Output of a DFT surrogate for real and hypothetical materials:

We ran ML-r²SCAN+rVV10 with HSE06 band edges on Fm-3m BaSe(100) on F-43m AlP(100) and found that its barrier height for electrons going from AlP to BaSe is -0.2 eV. We ran ML-r²SCAN+U on tetragonal F₆FeZn₂ (No. 136) and found that its maximum integrated spin magnetization within an atomic sphere is 3.5 μ_B.